According to ML-r2SCAN, the S₂Sn (110) surface [Fm3̄m, cubic] (from the bulk band edges) has an IP of 6.43 eV.
According to ML-r²SCAN+U, the (001) surface of NiPoO3 [Pnma] (from the bulk band edges) has an IP of 5.46 eV.
At the ML-HSE06 level, the Zn₂RuO(PO₄)₂ (310) surface [I4cm, tetragonal] (from the bulk band edges) shows an IP of 8.02 eV.
At the ML-r2SCAN level, the SrGeSi₃O₉ (112̄0) surface [P6̄c2, hexagonal] (from the bulk band edges) shows an IP of 8.67 eV.
At the ML-r²SCAN+rVV10 level, the (001) surface of CuSbS2 [Pnma] (from the bulk band edges) shows an IP of 5.01 eV.
According to ML-HSE06, the BaGeTeO₆ (112̄2) surface [P312, trigonal] (from the bulk band edges) has an IP of 8.28 eV.
According to ML-HSE06, the LuSiO₃ (100) surface [Pnma, orthorhombic] (from the bulk band edges) has an IP of 5.29 eV.
According to ML-HSE06, the BaSrSi (410) surface [Pnma, orthorhombic] (from the bulk band edges) has an IP of 2.50 eV.
At the ML-r2SCAN level, the NbVZn₃O₈ (112) surface [I4̄, tetragonal] (from the bulk band edges) shows an IP of 7.67 eV.
At the ML-r2SCAN level, the (22-1) surface of CaWO4 [P2/c] (from the bulk band edges) shows an IP of 7.83 eV.
At the ML-r2SCAN level, the C₁₁H₁₀N₂O₄ (010) surface [P1̄, triclinic] (from the bulk band edges) shows an IP of 5.59 eV.
According to ML-r²SCAN+U, the Sc₂FeGaO₆ (101̄4) surface [R3̄, rhombohedral] (from the bulk band edges) has an IP of 6.99 eV.
According to ML-r²SCAN+rVV10, the Ba₃V₂Se₈ (0001) surface [R3̄m, rhombohedral] (from the bulk band edges) has an IP of 3.85 eV.
According to ML-r2SCAN, the MgAl₂SiAs₄ (001) surface [I4̄2m, tetragonal] (from the bulk band edges) has an IP of 5.67 eV.
According to ML-HSE06, the Sc₂VO₅ (100) surface [Cmc2₁, orthorhombic] (from the bulk band edges) has an IP of 5.95 eV.
According to ML-HSE06, the MgSiSnHg₂S₅ (100) surface [P2₁/c, monoclinic] (from the bulk band edges) has an IP of 5.76 eV.
At the ML-r²SCAN+U level, the BiMn₃O₈ (211) surface [P4₃32, cubic] (from the bulk band edges) shows an IP of 6.92 eV.
At the ML-r²SCAN+U level, the NiZr(BO₃)₂ (100) surface [C2, monoclinic] (from the bulk band edges) shows an IP of 7.64 eV.
According to ML-HSE06, the (911) surface of SeO2 [Cccm] (from the bulk band edges) has an IP of 8.29 eV.
According to ML-HSE06, the ordered Rb₀.₅K₀.₅VO₃ (111̄) surface [C2/c, monoclinic] (from the bulk band edges) has an IP of 7.74 eV.
According to ML-HSE06, the CaMgGe (001) surface [P4/nmm, tetragonal] (from the bulk band edges) has an IP of 2.30 eV.
At the ML-r²SCAN+rVV10 level, the (010) surface of Zr3H12NNaO8P2 [P-1] (from the bulk band edges) shows an IP of 6.17 eV.
At the ML-HSE06 level, the (112) surface of Mg4Nb2IrO11 [Pmmm] (from the bulk band edges) shows an IP of 6.54 eV.
At the ML-r²SCAN+rVV10 level, the glycine silver nitrate (011) surface [P2₁/c, monoclinic] (from the bulk band edges) shows an IP of 5.62 eV.